# Neural-network predictions for possibly hypothetical materials

Crystal; Space group; Case; Theory; Result
orthorhombic AgYCaTeS2; Cmcm, orthorhombic; T/K = 300; ML-DFT (r2SCAN); isotope-pure lattice thermal conductivity (LTC) 1.45 W/(m K)
amorphous Ge0.14Si0.15Sb0.36Se0.02S0.33; -; -; an ML model of a learned potential; mass density ρ_m 3.92 g/cm³
cubic AlSrZr2; Fm-3m, cubic; -; ML-DFT (r2SCAN); predicted E_g 0.00 eV
cubic Dy3B5O12; Ia-3d, cubic; -; ML-DFT (r2SCAN); bulk modulus 198 GPa